Surrogate-model predictions

Compound  Theory  Remark  Result
Pnma CoB(210) on I4/mmm ZrAl3(001)  surrogate r2SCAN+rVV10  -  work of separation (WoS) 3.9 J/m²
hexagonal LaZn5(0001) grown on rhombohedral B6As(0001)  surrogate r2SCAN+rVV10  this method failed a lab check: work of separation  work of separation (WoS) 2.8 J/m²
hexagonal NbN(10-12) grown on cubic CsBr(110)  surrogate r2SCAN+rVV10  this method failed a lab check: work of separation  work of separation (WoS) 1 J/m²
rhombohedral Ni3Se2(01-12) grown on cubic LuPd(110)  surrogate r2SCAN+rVV10  -  work of separation (WoS) 2.1 J/m²
B2 HoRh(110) grown on tetragonal Nb5Se4(100)  surrogate r2SCAN+rVV10  -  work of separation (WoS) 1.5 J/m²
Sr(111) on Mg-ended MgB2(0001) (aluminium diboride structure)  surrogate r2SCAN+rVV10  this method has passed no lab check, and failed one on pairs that react  interfacial cleavage energy 1.1 J/m²
orthorhombic Sc2S3(001) grown on rhombohedral CaCN2(01-12)  surrogate r2SCAN+rVV10  -  work of separation (WoS) 1.2 J/m²
rhombohedral Bi3Se4(0001) grown on monoclinic CuAl(001)  surrogate r2SCAN+rVV10  -  work of separation (WoS) 1.2 J/m²
monoclinic Lu2WO6(001) grown on orthorhombic Ca3SiO(001)  surrogate r2SCAN+rVV10  -  work of separation (WoS) 1.7 J/m²
trigonal TiS2(0001) grown on δ-UO3(110)  surrogate r2SCAN+rVV10  -  work of separation (WoS) 0.2 J/m²
Im-3m Li(111) on Fm-3m Li2Se(111)  surrogate r2SCAN+rVV10  this method failed a lab check: work of separation  work of separation (WoS) 0.5 J/m²
NiAs-type RhTe(10-10) grown on orthorhombic PtGe(001)  surrogate r2SCAN+rVV10  -  work of separation (WoS) 1.1 J/m²
orthorhombic Pd3S(001) grown on cubic CoGa(110)  surrogate r2SCAN+rVV10  -  work of separation (WoS) 2.4 J/m²
cubic MgSe(100) grown on rhombohedral BiI3(0001)  surrogate r2SCAN+rVV10  -  work of separation (WoS) 0.2 J/m²
hexagonal Sc5Ge3(0001) grown on orthorhombic La4O4Se3(100)  surrogate r2SCAN+rVV10  this method failed a lab check: work of separation  work of separation (WoS) 1.9 J/m²
tetragonal MoO2(100) grown on hexagonal Ru(10-10)  surrogate r2SCAN+rVV10  -  work of separation (WoS) 1.9 J/m²